Learned estimates of DFT results for materials that may not exist (not calculations)

With ML-r2SCAN and r2SCAN+rVV10, we obtain for triclinic MgS2O6·6H2O (P-1) a total (electronic + ionic) dielectric constant of 4.99.
Calculations on tetragonal Co2Cu3Ni6Ir (P-4m2) with ML-DFT-r2SCAN yield an estimated band gap E_g of 0.00 eV.